Within ML-DFT-r2SCAN, Ru₇Si₈ (space group No. 221) is found to have a free-carrier plasma frequency of 4.61 eV.